Surrogate-model predictions

* ZrHfO4 (#7), Mn_Hf–Ge_Zr, an ordered alloy: ML-estimated HSE E_bind (> 0 is attractive) for Ge_Zr^{0} + Mn_Hf^{-} -> (Ge_Zr-Mn_Hf)^{-} 0.21 eV
* α-GaN, Fe_Ga–Ag_Ga: ML-predicted HSE E_bind (> 0 is attractive) for Ag_Ga^{2-} + Fe_Ga^{0} -> (Ag_Ga-Fe_Ga)^{2-} 0.11 eV
* beta-Si3N4 (#176), H_i–Ag_Si: ML-HSE E_bind (> 0 is attractive) for Ag_Si^{3-} + H_i^{+} -> (Ag_Si-H_i)^{2-} 3.07 eV
* ZnGaInO4 (#10), Li_Ga–Ca_Ga, an ordered alloy: ML-HSE E_bind (> 0 is attractive) for E_F at the CBM -0.77 eV
* baddeleyite (ZrO2), Hf_Zr–Ag_Zr: ML-estimated HSE E_bind (> 0 is attractive) for Ag_Zr^{-} + Hf_Zr^{0} -> (Ag_Zr-Hf_Zr)^{-} 0.04 eV
* ZB GaAs, Li_i–H_i: ML-HSE E_bind (> 0 is attractive) for H_i^{+} + Li_i^{+} -> (H_i-Li_i)^{2+} -0.23 eV
* 3C-SiC (F-43m), Ge on Si's site next to interstitial Ni: estimated HSE E_bind (> 0 is attractive) for Ge_Si^{0} + Ni_i^{+} -> (Ge_Si-Ni_i)^{+} 0.01 eV
* α-quartz SiO2, Se_O–S_O: surrogate HSE E_bind (> 0 is attractive) for E_F at the CBM 0.14 eV
* 2H-WS2 (#194), F_i–O_S: ML-predicted HSE E_bind (> 0 is attractive) for E_F at the CBM 0.29 eV
* alpha-quartz GeO2 (#152), In_Ge–Cd_Ge: estimated HSE E_bind (> 0 is attractive) for Cd_Ge^{+} + In_Ge^{0} -> (Cd_Ge-In_Ge)^{+} 1.18 eV
* wurtzite AlN (#186), W_Al–Mn_Al: estimated HSE E_bind (> 0 is attractive) for Mn_Al^{-} + W_Al^{2+} -> (Mn_Al-W_Al)^{+} 1.35 eV
* alpha-Al2O3 (#167), Cl_i–Li_Al: ML-predicted HSE E_bind (> 0 is attractive) for Li_Al^{2-} + Cl_i^{0} -> (Li_Al-Cl_i)^{2-} 0.74 eV
* c-Si, K_i–Sb_Si: ML-estimated HSE E_bind (> 0 is attractive) for Sb_Si^{+} + K_i^{+} -> (Sb_Si-K_i)^{2+} -0.35 eV
* rutile TiO2 (P42/mnm), Ta on Ti's site next to interstitial C: ML-predicted HSE E_bind (> 0 is attractive) for Ta_Ti^{+} + C_i^{-} -> (Ta_Ti-C_i)^{0} 0.22 eV
* cubic Y2O3 (Ia-3), Sn on Y's site next to a vacancy of Y: ML-HSE E_bind (> 0 is attractive) for Sn_Y^{-} + V_Y^{3-} -> (Sn_Y-V_Y)^{4-} -0.49 eV